Estimates, from a fitted model

For each compound: ML-estimated shear modulus [GPa]; ML-estimated hardness [HV]; ML-estimated linear thermal expansion coefficient [ppm/°C]; ML-estimated Debye temperature [K]; ML-estimated average volume per atom [Å³]
VCoNi: 88 317 11 477 11.5
RbSiB6: 104 2187 8 761 11.6
MgTe2Ge: 21.9 163 17 224 27
Fm-3m Mg2Si0.49Sn0.125Ga0.375Bi0.01: 35.9 471 17 418 21
Cd5Br2O4: 22.3 192 13 219 17.8
CdCaF4: 34.0 185 18 377 13.3
HfAlCuO3: 94 1178 7.4 479 11.1
Mn2AlC: 93 712 12 589 11.3
Fm-3m Ni1.7Mn1.3Sn: 47.0 343 14 291 14.6
NbW: 84 436 6.2 318 16.7
Ba0.98Pb0.02F2: 25.1 138 20 279 20
HfTe6P2: 10.4 162 16 139 31
Sr2TiSiS6: 25.4 324 17 309 22
Rb2ZrH6: 14.7 190 26 277 15.8
As0.05Cl0.95: 3.75 59 38 147 28
MnNi1.75As0.25P0.75: 63 629 14 366 12.0
Sr2TmCo2: 12.0 169 18 164 30
MgTeS3: 19.7 212 14 257 23
I4/mmm CaMg2P2: 43.1 488 13 470 22
GdTa: 36.9 182 7.8 199 24
TaCo2Ge2Rh: 75 733 11 328 13.4
P212121 CsW: 8.3 133 26 106 41
Se2N2O: 8.1 137 30 177 18.2
MnW3C4: 231 2506 5.3 596 10.2
TaSi0.1934C0.7736: 155 1374 7.7 455 12.0
Pd0.3Pt0.7: 63 78 10 253 14.9
As2BeGe: 55 886 6.2 410 19.6
Ti0.4Zr0.6B2: 244 2368 6.3 1008 9.5
MgZrCo2Sb2: 57 659 11 336 18.5
Mg3Sn2: 23.8 191 20 288 25
DyNi0.89Co0.11Sb: 56 529 12 308 21
Fe2GeGa: 74 566 15 411 12.7